Formula  Theory  Remark  Work per unit area to separate the interface into two free surfaces [J/m²]
R3m BaTiO3(11-20) on Fdd2 PdF4(010)  ML-r2SCAN+rVV10  this method failed a lab check  1.61
bcc Cr(110) on a CaCu5-type YCo<sub>5</sub>(0001) substrate  ML-r2SCAN+rVV10  this method failed a lab check  4.98
Fm-3m HoS(100) on R-3m RbErS2(10-14), fit 3  ML-r2SCAN+rVV10  this method failed a lab check  0.66
F-43m CdS(110) on Pnma GeSe(100)  ML-r2SCAN+rVV10  this method failed a lab check  0.32
Pm-3m HfIr3(110) on P63/mmc PtSn(10-10), fit 2  ML-r2SCAN+rVV10  this method failed a lab check  3.31
tetragonal BaWO<sub>4</sub>(001) on a cubic AlP(110) substrate  ML-r2SCAN+rVV10  this method failed a lab check  0.88
hexagonal Pd<sub>2</sub>Si(11-21) on a hexagonal TaB<sub>2</sub>(10-11) substrate, lattice match 2  ML-r2SCAN+rVV10  this method failed a lab check  2.68
hexagonal CrSb(0001) on an orthorhombic CaB<sub>2</sub>O<sub>4</sub>(001) substrate  ML-r2SCAN+rVV10  this method failed a lab check  0.78
cubic RbH(110) on a cubic GaAs(100) substrate  ML-r2SCAN+rVV10  this method failed a lab check  1.04
Im-3m W(100) on P63mc InN(11-20)  ML-r2SCAN+rVV10  this method failed a lab check  3.84
hexagonal K<sub>3</sub>P(10-10) on an orthorhombic BaGeO<sub>3</sub>(001) substrate  ML-r2SCAN+rVV10  this method failed a lab check  0.47
tetragonal Co<sub>2</sub>B(101) on a monoclinic Ga<sub>4</sub>GeO<sub>8</sub>(20-1) substrate, lattice match 2  ML-r2SCAN+rVV10  this method failed a lab check  1.04
hexagonal K<sub>3</sub>Sb(0001) on a rhombohedral RbLaO<sub>2</sub>(10-14) substrate  ML-r2SCAN+rVV10  this method failed a lab check  0.35
bcc Ta(110) on a rhombohedral Bi<sub>2</sub>Te<sub>3</sub>(0001) substrate  ML-r2SCAN+rVV10  this method failed a lab check  2.21
tetragonal AgLaOS(001) on a tetragonal Cs<sub>2</sub>HgO<sub>2</sub>(001) substrate  ML-r2SCAN+rVV10  this method failed a lab check  0.73
tetragonal ZrO<sub>2</sub>(001) on a trigonal SrMg<sub>2</sub>Bi<sub>2</sub>(0001) substrate, lattice match 2  ML-r2SCAN+rVV10  this method failed a lab check  0.81
zinc-blende ZnTe(110) on an orthorhombic TlI(001) substrate  ML-r2SCAN+rVV10  this method failed a lab check  0.34
tetragonal CdGeAs<sub>2</sub>(101) on a tetragonal MgF<sub>2</sub>(110) substrate  ML-r2SCAN+rVV10  this method failed a lab check  0.35
orthorhombic CaNb<sub>2</sub>O<sub>4</sub>(010) on a hexagonal SrIn<sub>2</sub>P<sub>2</sub>(0001) substrate  ML-r2SCAN+rVV10  this method failed a lab check  1.24
perovskite GdScO<sub>3</sub>(100) on a rutile RuO<sub>2</sub>(100) substrate, lattice match 4  ML-r2SCAN+rVV10  this method failed a lab check  2.44
P6/mmm AlB2(0001) on P63/mmc MoS2(0001)  ML-r2SCAN+rVV10  this method failed a lab check  0.40
P63/mmc BN(0001) on P-3m1 MgO2H2(0001)  ML-r2SCAN+rVV10  this method failed a lab check  0.32
Cmcm ZrSi2(010) on I4/m Nb5Te4(110)  ML-r2SCAN+rVV10  this method failed a lab check  1.63
F-43m BeSe(110) on P3121 GaPO4(0001), fit 2  ML-r2SCAN+rVV10  this method failed a lab check  1.38